Machine-learning estimates, not calculations

## hexagonal La2O3 [P-3m1], Be on La's site next to interstitial Mn
ML-estimated HSE06 results
remark: shallow levels aren't counted
E(-2/-3) - E_VBM: 5.15 eV

## α-Al2O3 [R-3c], tin–yttrium complex (Sn_Al–Y_Al)
ML-estimated HSE06 results
remark: shallow levels aren't counted
E(+1/-1) - E_VBM: 5.73 eV